Surrogate-model predictions

When the S_W-Ag_W complex in 2H-WS2 (space group P63/mmc) is calculated with estimated DFT-HSE06, the binding energy (positive if they attract) (between neutral defects) is 0.77 eV.

When the K_i-Ge_Al complex in theta-Al2O3 is calculated with surrogate DFT-HSE06, the binding energy (positive if they attract) (Ge_Al(-1) + K_i(-1) → Ge_Al–K_i(-2)) is 0.89 eV.

When the N_i-Y_Zr complex in m-ZrO2 is calculated with ML-DFT-HSE06, the binding energy (positive if they attract) (Y_Zr(-1) + N_i(+1) → Y_Zr–N_i(0)) is 0.5 eV.

When Ca on Ti's site next to a vacancy of Ti in anatase TiO2 (space group I41/amd) is calculated with estimated DFT-HSE06, the binding energy (positive if they attract) (Fermi level at the host's own trapped hole's level) is 0.76 eV.

We ran surrogate DFT-HSE06 on the Y_Ga-Al_Ga complex in monoclinic Ga2O3 and found that its binding energy (positive if they attract) (Al_Ga(0) + Y_Ga(0) → Al_Ga–Y_Ga(0)) is 0.04 eV.

We ran surrogate DFT-HSE06 on a vacancy of C next to interstitial F in 4H-SiC (space group P63mc) (remark: shallow levels aren't counted) and found that its transition level above valence band (+3/+2) is 0.43 eV.

When Si on Zn's site next to interstitial F in zinc-blende ZnS (space group F-43m) is calculated with ML-predicted DFT-HSE06 (remark: shallow levels aren't counted), the transition level below conduction band (+1/-1) is 0.56 eV.

When Sc on Hf's site next to interstitial Cu in HfO2 (space group Pca21) is calculated with ML-DFT-HSE06 (remark: shallow levels aren't counted), the transition level above valence band (0/-2) is 5.12 eV.

We ran ML-estimated DFT-HSE06 on Be on Si's site next to Sn on Si's site in α-quartz SiO2 (space group P3221) and found that its binding energy (positive if they attract) (Fermi level at the conduction band's bottom) is -1.26 eV.

When the O_i-Ni_i complex in diamond cubic Si is calculated with ML-estimated DFT-HSE06, the binding energy (positive if they attract) (Ni_i(0) + O_i(0) → Ni_i–O_i(0)) is 0.36 eV.

When the Cl_i-Re_Mo complex in molybdenite (MoS2) (space group P63/mmc) is calculated with surrogate DFT-HSE06 (remark: shallow levels aren't counted), the transition level above valence band (+2/+1) is 0.35 eV.

When Ag on B's site next to Sn on B's site in cubic BAs (space group F-43m) is calculated with surrogate DFT-HSE06, the binding energy (positive if they attract) (Ag_B(-2) + Sn_B(+1) → Ag_B–Sn_B(-1)) is 0.55 eV.